Machine-learning estimates, not calculations

[ML-predicted HSE06] monoclinic HfO2, Lu_Hf-Fe_i complex: binding energy (positive if they attract) (Lu_Hf(-1) + Fe_i(+4) → Lu_Hf–Fe_i(+3)) = 1.22 eV
[surrogate HSE06] 4H-SiC, extra O atom between lattice sites immediately neighbouring a single In atom replacing Si: Fermi-level-dependent binding energy at mid-gap = -0.06 eV
[surrogate HSE06] α-quartz SiO2 (P3221), complex of the O interstitial and a single Fe atom replacing Si at nearest-neighbour separation: energy gain upon Fe_Si(-1) + O_i(-1) → Fe_Si–O_i(-2) = -0.28 eV
[ML-estimated HSE06] wurtzite GaN (P63mc), S-on-N substitution as a nearest neighbour of one Li atom in an interstitial position: binding energy at E_F = mid-gap = -0.42 eV